compound  theory  remark  density [g/cm³]
a-CoSi (atomic ratio Co:Si = 73:27)  ML-r2SCAN+rVV10  a learned potential made the glass  7.67
amorphous Ga30Ta28Ti25Si17 oxide  ML-r2SCAN+rVV10  a learned potential made the glass  5.12
non-crystalline AsSbTe (atomic ratio As:Sb:Te = 3:50:47)  ML-r2SCAN+rVV10  a learned potential made the glass  5.93
a-MgZnB (atomic ratio Mg:Zn:B = 70:24:6)  ML-r²SCAN  a learned potential made the glass  2.88
amorphous Sn67Si33 oxide  ML-r2SCAN+rVV10  a learned potential made the glass  5.04
non-crystalline Si–Mg–O–N (26.1 at.% Si, 13.4 at.% Mg, 50.2 at.% O and 10.3 at.% N)  ML-r2SCAN+rVV10  a learned potential made the glass  2.71
non-crystalline Ti–Lu–O (20.1 at.% Ti, 15.8 at.% Lu and 64 at.% O)  ML-r2SCAN+rVV10  a learned potential made the glass  6.45
a-CoFeTiB (atomic ratio Co:Fe:Ti:B = 51:20:7:22)  ML-r²SCAN  a learned potential made the glass  7.67
amorphous Hf68Nb19La9Y4 oxide  ML-r2SCAN+rVV10  a learned potential made the glass  8.02
non-crystalline Zn–Ti–Lu–Si–O (13.2 at.% Zn, 12.1 at.% Ti, 7 at.% Lu, 6.6 at.% Si and 61.1 at.% O)  ML-r2SCAN+rVV10  a learned potential made the glass  5.30
amorphous Ge23Te42S35  ML-r2SCAN+rVV10  a learned potential made the glass  4.27
non-crystalline Sn–In–Si–O (16.2 at.% Sn, 15.8 at.% In, 4 at.% Si and 64 at.% O)  ML-r2SCAN+rVV10  a learned potential made the glass  6.28
non-crystalline Si–Ca–Al–O (21.5 at.% Si, 13.8 at.% Ca, 3.1 at.% Al and 61.5 at.% O)  ML-r2SCAN+rVV10  a learned potential made the glass  2.70
a-CoAlB (atomic ratio Co:Al:B = 61:18:21)  ML-r²SCAN  a learned potential made the glass  7.06
non-crystalline Al–Y–O (22.8 at.% Al, 17.2 at.% Y and 60 at.% O)  ML-r2SCAN+rVV10  a learned potential made the glass  4.11
non-crystalline Hf–Zr–Mg–O (15.8 at.% Hf, 11 at.% Zr, 9.9 at.% Mg and 63.4 at.% O)  ML-r2SCAN+rVV10  a learned potential made the glass  6.94
non-crystalline Si–B–Ge–O (19.4 at.% Si, 12 at.% B, 3.9 at.% Ge and 64.7 at.% O)  ML-r2SCAN+rVV10  a learned potential made the glass  2.26
non-crystalline Zn–W–Si–O (20.1 at.% Zn, 10.3 at.% W, 6.2 at.% Si and 63.4 at.% O)  ML-r2SCAN+rVV10  a learned potential made the glass  5.34
a-MoTa (atomic ratio Mo:Ta = 86:14)  ML-r²SCAN  a learned potential made the glass  10.92
non-crystalline FeZrB (atomic ratio Fe:Zr:B = 50:7:43)  ML-r²SCAN  a learned potential made the glass  6.72
amorphous Ge41Ga14P23Se22  ML-r2SCAN+rVV10  a learned potential made the glass  4.61
non-crystalline Sn–Al–O (21.7 at.% Sn, 13.9 at.% Al and 64.3 at.% O)  ML-r2SCAN+rVV10  a learned potential made the glass  5.58
non-crystalline Si–Ti–La–O (28.3 at.% Si, 3.4 at.% Ti, 2 at.% La and 66.3 at.% O)  ML-r2SCAN+rVV10  a learned potential made the glass  2.57
non-crystalline SiSbSe (atomic ratio Si:Sb:Se = 3:9:88)  ML-r2SCAN+rVV10  a learned potential made the glass  4.36
non-crystalline Si–Ba–P–Ti–O (16.7 at.% Si, 12 at.% Ba, 5.8 at.% P, 1.8 at.% Ti and 63.6 at.% O)  ML-r2SCAN+rVV10  a learned potential made the glass  3.67
non-crystalline Al–Si–O–N (25.1 at.% Al, 13.5 at.% Si, 54.6 at.% O and 6.7 at.% N)  ML-r2SCAN+rVV10  a learned potential made the glass  2.90
non-crystalline AgGeTeS (atomic ratio Ag:Ge:Te:S = 35:23:18:24)  ML-r2SCAN+rVV10  a learned potential made the glass  6.10
non-crystalline Al–Zn–Si–O (25.1 at.% Al, 14.9 at.% Zn, 2.5 at.% Si and 57.5 at.% O)  ML-r2SCAN+rVV10  a learned potential made the glass  3.77
non-crystalline GeSiTe (atomic ratio Ge:Si:Te = 23:39:38)  ML-r2SCAN+rVV10  a learned potential made the glass  4.43
amorphous Si57Sr43 oxide  ML-r2SCAN+rVV10  a learned potential made the glass  3.45
non-crystalline Si–B–O–N (38.8 at.% Si, 2.5 at.% B, 13.5 at.% O and 45.2 at.% N)  ML-r2SCAN+rVV10  a learned potential made the glass  2.89
amorphous As68Se32  ML-r2SCAN+rVV10  a learned potential made the glass  4.57